Estimates, from a fitted model

ML-estimated characteristic Debye temperature [K]:
ZnSTe | 261
Nb0.7Hf0.3 | 193
Re3Mn0.9Ni0.1 | 368
Zn6Cr2Ag11Sb3O25 | 282
AgV | 311
Sm3Ag4Ge4 | 295
LaNi3P [P4/nmm, no. 129] | 314
CuIr2Te3.74Se0.26 | 165
BiIr0.85Cr0.15Se | 223
ZnNiF4 | 430
Pb0.99Sr0.01TiO3 | 315
MoS0.7Se1.3 | 273
Ba0.92Ni4Sb5.12Sn6.88 | 264
LiCu3Ru4O12 | 516
Cu2YWO6 | 371
SiO6Ge6 | 356
Ba3ZnIrO6 | 293
SiTe | 222
Sc6CoSi2 | 426
SrPb2 | 143
SrGa0.75Al0.25Ge | 273
Tm0.31Nd0.69MnSi | 336
Rb2Zn3S4 [Fddd, no. 70] | 247
Nb0.38Zr0.62 | 183
DyPt2Sn | 235
AlF4Mn | 497
PGe3 | 320
SrLa2NiO5 | 361
YbAs3Mo | 273
Ga3O4 | 540
Ir1.6Rh0.4Se3 [Pbcn, no. 60] | 280
Ba6H2ONBr2Cl3 | 188